Surrogate-model predictions

| Compound | Method | Remark | Work of separation [J/m2] |
|---|---|---|---|
| I4₁/a CaZnF₄(112) on top of R3̄m RbLaO₂(0001) | ML-estimated r²SCAN+rVV10 | - | 0.45 |
| Fm-3m Cu(111) on F-43m ScPdSb(110) | ML-estimated r²SCAN+rVV10 | this method failed a lab check: work of separation | 2.44 |
| I4/m Nb4N5(100) on P6/mmm SrPd5(10-10) | ML-estimated r²SCAN+rVV10 | - | 2.6 |
| P4₂/mnm Ti₂N(110) on top of P6₃/mmc Ru₂B₃(101̄2) | ML-estimated r²SCAN+rVV10 | - | 5.46 |
| Im-3m W(110) on P-31m Ta2N(0001) | ML-estimated r²SCAN+rVV10 | - | 6.68 |
| P6₃/mmc Ti₂AlC(0001) on top of Pnnm OsP₂(010) | ML-estimated r²SCAN+rVV10 | this method failed a lab check: work of separation | 5.54 |
| Pm-3m RuAl(100) on Fm-3m Pd(100) | ML-estimated r²SCAN+rVV10 | - | 4.46 |
| Pm3̄m TmMg(100) on top of P4/mmm PdHg(101) | ML-estimated r²SCAN+rVV10 | - | 2.94 |
| P6₃/mmc Mg(101̄1) on top of P6/mmm MgB₂(0001) | ML-estimated r²SCAN+rVV10 | - | 3.56 |
| Pm3̄m TiTc(100) on top of Pnma Nb₂C(201) | ML-estimated r²SCAN+rVV10 | - | 5.95 |
| Pnma PtSi(100) on Fm-3m Fe3Al(100) | ML-estimated r²SCAN+rVV10 | - | 3.97 |
| Pnma ZrPtGe(100) on top of Pm3̄m YMg(100) | ML-estimated r²SCAN+rVV10 | - | 3.54 |
| P6/mmm TaB₂(0001) on top of R3̄m SrSn₂As₂(0001) | ML-estimated r²SCAN+rVV10 | - | 1.89 |
| ZrSi(111) with a Pb(001) overlayer | ML-estimated r²SCAN+rVV10 | this method has passed no lab check, and failed one on pairs that react | 1.38 |
| R3̄m TlBiS₂(011̄2) on top of F4̄3m AlAs(100) | ML-estimated r²SCAN+rVV10 | - | 1.2 |
| Fm3̄m MgS(100) on top of P6₃/mmc MnTe(101̄2) | ML-estimated r²SCAN+rVV10 | - | 0.36 |
| Fm-3m ThN(100) on R-3m Ba2NF(10-14) | ML-estimated r²SCAN+rVV10 | this method failed a lab check: work of separation | 1.04 |
| C2/c BiVO₄(010) on top of Cmcm MgTi₂O₅(110) | ML-estimated r²SCAN+rVV10 | - | 1 |
| I4/mmm In(101) on top of P3̄m1 Pr₂O₃(0001) | ML-estimated r²SCAN+rVV10 | this method failed a lab check: work of separation | 0.75 |
| C2/m Ni₃Sn₄(100) on top of I4/mmm CaO₂(001) | ML-estimated r²SCAN+rVV10 | this method failed a lab check: work of separation | 2.11 |
| Pm3̄m SrHg(100) on top of C2/m Ni₃Sn₄(201̄) | ML-estimated r²SCAN+rVV10 | - | 1.97 |
| Pm-3m PdCu3(111) on P-3m1 Pr2O2S(0001) | ML-estimated r²SCAN+rVV10 | this method failed a lab check: work of separation | 1.17 |
| I4̄3d Cu₁₅Si₄(110) on top of Pm3̄n V₃Sb(110) | ML-estimated r²SCAN+rVV10 | - | 4.62 |
| R3̄m As(0001) on top of C2/m Sr₂Ru₃O₁₀(100) | ML-estimated r²SCAN+rVV10 | - | 0.36 |
| Pm3̄n V₃Sn(100) on top of Fm3̄m ScS(100) | ML-estimated r²SCAN+rVV10 | - | 1.68 |
| F4̄3m ScPtSb(110) on top of P2₁3 ZrOS(110) | ML-estimated r²SCAN+rVV10 | - | 1.21 |
| Fm3̄m ZrB₁₂(100) on top of P6₃/mmc Tb(101̄0) | ML-estimated r²SCAN+rVV10 | - | 4.17 |
| Im3̄m Ra(110) on top of I4/mcm Nb₅Ge₃(110) | ML-estimated r²SCAN+rVV10 | - | 1.8 |
| Pm-3m PaIr3(100) on I4/m Ti4O5(100) | ML-estimated r²SCAN+rVV10 | - | 4.1 |
| Fm3̄m TiN(100) on top of R3̄m KPrS₂(0001) | ML-estimated r²SCAN+rVV10 | this method failed a lab check: work of separation | 0.26 |
| Pm3̄m CoAl(110) on top of I4̄3d Sc₄C₃(110) | ML-estimated r²SCAN+rVV10 | this method failed a lab check: work of separation | 2.49 |
| P6/mmm TaB₂(101̄1) on top of Cmcm V₂B₃(010) | ML-estimated r²SCAN+rVV10 | - | 4.47 |